Estimates, from a fitted model

For each compound: ML-estimated elastic constant C33 [GPa]; ML-estimated Debye temperature [K]; ML-estimated volume per atom [Å³]
La₁.₇Sr₀.₃CuO₄ (lanthanum strontium copper oxide): 252, 420, 13.3
ReH₈N₂Cl₆: 30.5, 230, 14.3
Nb₅GeP₂ [I4/mcm]: 305, 420, 15.9
B₀.₆Lu₁.₄S₃: 126, 270, 20
F₂: 11.0, 160, 15.2
GeO: 58, 380, 15.0
intermetallic Ta₂Ag₄Pd₃: 221, 260, 16.0
TiSiO4: 349, 730, 10.8
Y₃Ni₄N₃O₄ [I4/mmm]: 265, 430, 11.5
Ir₂I₆ (iridium iodide): 39.8, 130, 32
K₃NaCr₂O₇.₉₆Se₀.₀₄ [P3̄m1]: 64, 320, 16.1
Tl₃SbTe₃: 30.1, 100, 33
KLiWO₄ (potassium lithium tungsten oxide): 41.2, 250, 16.7
Sb₀.₄₈As₀.₅₂: 48.0, 240, 25
Dy₃Si₄Ni₂₉B₁₀: 318, 430, 10.8
BaC₃ (barium carbide) [I4/mcm]: 86, 230, 19.8
intermetallic LaMgSn: 91, 250, 28
Al₀.₉₆Sc₀.₀₄N (aluminum scandium nitride): 345, 920, 10.6
MgZrV2O8: 208, 480, 12.7
intermetallic Ca₀.₀₈La₀.₉₂: 45.3, 140, 38
NiMgO₂ (nickel magnesium oxide): 345, 730, 9.2
Tm₂Al₄CoGe₂ (thulium aluminum cobalt germanide): 180, 360, 18.1
ErCo₈CuGe₄ (erbium cobalt copper germanide): 302, 390, 13.0